compound & symmetry & method & c-axis hole effective mass [m_0] \\
\hline
Cd$_3$BeSe$_4$ & No. 121 & ML-r2SCAN & 0.73 \\
BaBiO$_2$I & No. 63 & ML-r2SCAN & 2.12 \\
Sr6Bi3P & P21/c & ML-r²SCAN+rVV10 & 1.67 \\
LiZnN & Pnma & ML-r2SCAN & 1.29 \\
Mg2SnP2Te & I-4m2 & ML-r²SCAN+rVV10 & 2.00 \\
Be$_2$InF$_7$ & No. 14 & ML-r2SCAN & 14.0 \\
K$_2$Sr$_3$AgP$_3$ & No. 129 & ML-r²SCAN+rVV10 & 5.4 \\
Ca5Co6O12 & P2/c & ML-r2SCAN & 3.1 \\
ScBi$_3$Te$_6$ & No. 11 & ML-r²SCAN+rVV10 & 0.92 \\
yttrium oxyselenide (Y$_2$O$_2$Se) & No. 139 & ML-r2SCAN & 3.4 \\
Ge$_4$OF$_6$ & No. 19 & ML-r2SCAN & 4.2 \\
CsErMo$_2$O$_8$ & No. 13 & ML-r2SCAN & 4.0 \\
germanous oxide (GeO) & No. 87 & ML-r²SCAN+rVV10 & 0.91 \\
Ba$_3$EuFeF$_{10}$ & No. 87 & ML-r2SCAN & 45 \\
Sr$_2$Y$_2$Ag$_2$Se$_3$S$_3$ & No. 63 & ML-r²SCAN+rVV10 & 0.92 \\
Nd$_3$N$_2$SeI & No. 31 & ML-r²SCAN+rVV10 & 3.7 \\
Y$_2$SeO$_6$ & No. 121 & ML-r2SCAN & 5.9 \\
Na$_2$LiYCl$_6$ & No. 146 & ML-r²SCAN+rVV10 & 3.8 \\
Cs3K3Rb2S4 & Cm & ML-r²SCAN+rVV10 & 3.0 \\
CrCW2O8 & Cmmm & ML-r²SCAN+U & 1.73 \\
Tl$_{16}$MoOs$_7$Br$_{32}$Cl$_{16}$ & No. 4 & ML-r²SCAN+rVV10 & 5.3 \\
Cu2FeNiO4 & P-3m1 & ML-r²SCAN+U & 8.5 \\
SrCaSi & No. 62 & ML-r2SCAN & 2.49 \\
WSi$_2$N$_4$ & No. 194 & ML-r2SCAN & 2.10 \\
CdZnSnGeN$_4$ & No. 7 & ML-r²SCAN+rVV10 & 1.50 \\
dipotassium trisulfide (K$_2$S$_3$) & No. 43 & ML-r²SCAN+rVV10 & 4.9 \\
SrGeF6 & R-3 & ML-r2SCAN & 12.9 \\
K$_4$RbGeI$_7$ & No. 42 & ML-r²SCAN+rVV10 & 3.9 \\
InGaCrF6 & C2 & ML-r²SCAN+U & 16.1 \\
C17H19IrOS & P-1 & ML-r²SCAN+rVV10 & 5.6 \\
SrHfN2 & R-3m & ML-r2SCAN & 0.86 \\
SrCd$_3$O$_4$ & No. 65 & ML-r2SCAN & 1.25 \\